Properties predicted by machine learning for known or invented materials.

ML-r²SCAN+rVV10 with HSE06 band edges predicts that the face-centered cubic Al(111)/cubic LiCl(100) contact (remark: this method failed a lab check) has a ΦBn of 3.81 eV. ML-DFT (r2SCAN) predicts that RhMnRaO6 (space group P312) (T/K = 300) has an isotopically pure lattice thermal conductivity of 5.5 W/(m K). ML-DFT (r2SCAN) predicts that a neutral Ba vacancy (V(Ba)) in Ruddlesden–Popper Zr2Ba3O7 (at the Ba-rich extreme) has a formation energy of 8.74 eV. ML-r²SCAN+rVV10 with HSE06 band edges gives the tetragonal NbPd3(101)/trigonal Ge2As2Te5(0001) contact (remark: this method failed a lab check) a ΦBn of 0.06 eV. ML-r²SCAN+rVV10 gives Ru4Se5S3 (space group R3m) a G-modulus of 97 GPa. ML-r²SCAN+rVV10 gives an isolated N impurity in elemental antimony (space group R-3m) an impurity solution energy relative to its pure element of 2.53 eV. ML-r²SCAN+rVV10 with HSE06 band edges predicts that trigonal Ag2BaS2(10-11) on hexagonal Na3P(10-10) has a valence band offset of Ag2BaS2 with respect to Na3P of -0.83 eV. ML-r²SCAN+rVV10 gives amorphous Zr54Al21Hf17Ba8 oxide (remark: a learned potential made the glass) an E_form of -3.58 eV/atom. ML-r²SCAN+rVV10 with HSE06 band edges gives the Ni(001)/HfGeO4(001) interface a ΦBn of 2.07 eV. ML-DFT (r2SCAN) gives Cu4Zn7MgBa4F32 (space group Cc) a formation energy of -2.90 eV/atom. ML-DFT (r2SCAN) predicts that the (010) face of V5Se2H8 (space group Cmmm) has a γ_surf of 0.55 J/m^2. ML-r²SCAN and r²SCAN+rVV10 gives SrP7 (space group P21/c) a static relative permittivity of 12.8. ML-RPBE predicts that the (001) face of C11H7NO2 (space group P-1) has an Ead of H using RPBE of 0.41 eV. ML-DFT (r2SCAN) predicts that CoY2Si (space group Amm2) has a formation energy of -0.49 eV/atom. ML-r²SCAN+rVV10 predicts that the TiN(100)–ML WSi2N4 interface has a work of adhesion W_adh for rigid separation of 0.46 J/m^2. ML-r²SCAN+rVV10 gives SnTi2Te6 (space group P-31m) an estimated VBM–CBM gap of 0.00 eV.